Machine-learning estimates for known or invented materials

[ML-r2SCAN with HSE06 band edges] rhombohedral carborundum (R3m), phosphorus substitutional on silicon (P(Si)) (remark: further charges may be stable): (0/−) CTL above the VBM = 3.09 eV
[ML-r2SCAN+rVV10 with HSE06 band edges] monoclinic AgBi2ClSe3 (P2_1/m), tin substitutional on bismuth (Sn(Bi)) (remark: further charges may be stable): (0/−) CTL above the VBM = 0.28 eV
[ML-r2SCAN with HSE06 band edges] Li2O (Pn-3m), interstitial O (remark: further charges may be stable): (0/−) CTL above the VBM = 3.28 eV
[ML-DD-RSH-CAM] tetragonal germanium diphosphide (P4_32_12), phosphorus vacancy (V(P)) (remark: further charges may be stable): (0/−) CTL above the VBM = 0.81 eV
[ML-HSE] langasite-type Al3Ca3NbO14Si2, titanium substitutional on niobium (Ti(Nb)) (remark: further charges may be stable): (0/−) CTL above the VBM = 1.24 eV
[ML-r2SCAN with HSE06 band edges] Ag2SeO3 (P21/c), Ag vacancy (remark: further charges may be stable): (0/−) CTL above the VBM = 0.77 eV
[ML-r2SCAN with HSE06 band edges] MgAlSiN3 (Cc), C on N's site (remark: further charges may be stable): (0/−) CTL above the VBM = 1.87 eV
[ML-DD-RSH-CAM] monoclinic GaMgO5Ta (C2/c), fluorine substitutional on oxygen (F(O)) (remark: further charges may be stable): (0/−) CTL above the VBM = 6.22 eV
[ML-HSE] ZnZrNb2O8 (P2), interstitial H (remark: further charges may be stable): (0/−) CTL above the VBM = 4.45 eV
[ML-r2SCAN with HSE06 band edges] MgBe2Se3 (Cc), interstitial Be (remark: further charges may be stable): (0/−) CTL above the VBM = 3.31 eV
[ML-r2SCAN with HSE06 band edges] Ba2AcTaO6 (P21/c), Ba on Ac's site (remark: further charges may be stable): (0/−) CTL above the VBM = 1.04 eV
[ML-HSE] columbite-type zinc metavanadate, lithium substitutional on zinc (Li(Zn)) (remark: further charges may be stable): (0/−) CTL above the VBM = 0.60 eV
[ML-r2SCAN+rVV10 with HSE06 band edges] tetragonal AISe (I-42d), nickel substitutional on indium (Ni(In)) (remark: further charges may be stable): (0/−) CTL above the VBM = 0.50 eV
[ML-r2SCAN+rVV10 with HSE06 band edges] monoclinic GeSSe (P2_1/c), nitrogen substitutional on sulfur (N(S)) (remark: further charges may be stable): (0/−) CTL above the VBM = 0.96 eV
[ML-r2SCAN+rVV10 with HSE06 band edges] monoclinic As3PSn2Zn2 (C2), tantalum substitutional on phosphorus (Ta(P)) (remark: further charges may be stable): (0/−) CTL above the VBM = 0.65 eV
[ML-r2SCAN with HSE06 band edges] triclinic aluminium orthovanadate (P-1), magnesium substitutional on aluminum (Mg(Al)) (remark: further charges may be stable): (0/−) CTL above the VBM = 1.15 eV
[ML-HSE] triclinic O12Sc2Se4Sr (P-1), oxygen self-interstitial (O(i)) (remark: further charges may be stable): (0/−) CTL above the VBM = 2.29 eV
[ML-HSE] monoclinic AsGaTe (Cm), tellurium vacancy (V(Te)) (remark: further charges may be stable): (0/−) CTL above the VBM = 0.93 eV
[ML-r2SCAN+rVV10 with HSE06 band edges] hexagonal MnNa6S4 (P6_3mc), manganese vacancy (V(Mn)) (remark: further charges may be stable): (0/−) CTL above the VBM = 1.27 eV
[ML-r2SCAN with HSE06 band edges] cubic CdLu2O4 (Fd-3m), oxygen self-interstitial (O(i)) (remark: further charges may be stable): (0/−) CTL above the VBM = 2.52 eV
[ML-HSE] MnAlGe (I4mm), Ga on Ge's site (remark: further charges may be stable): (0/−) CTL above the VBM = 0.10 eV
[ML-DD-RSH-CAM] cubic barium zirconium oxide (Pm-3m), niobium substitutional on zirconium (Nb(Zr)) (remark: further charges may be stable): (0/−) CTL above the VBM = 5.02 eV
[ML-DD-RSH-CAM] orthorhombic CrN3Sr3 (Cmcm), lithium substitutional on strontium (Li(Sr)) (remark: further charges may be stable): (0/−) CTL above the VBM = 0.58 eV
[ML-r2SCAN with HSE06 band edges] BaSnSi3O9 (P-6c2), K on Ba's site (remark: further charges may be stable): (0/−) CTL above the VBM = 1.35 eV